# Output of a DFT surrogate for possibly hypothetical materials

With ML-r2SCAN, we obtain for NiGa deposited on GaP (001) an interfacial energy γ of 0.99 J m⁻².
Calculations on PdGe deposited on 4H-SiC (0001) with ML-r2SCAN yield an interfacial energy γ of 1.59 J m⁻².
With ML-r2SCAN, we obtain for Zr3Cu4Si2 deposited on β-Ga2O3 (100) an interfacial energy γ of -2.09 J m⁻².
Calculations on Ti2N on CdTe(001) with ML-r2SCAN yield an interfacial energy γ of 0.85 J m⁻².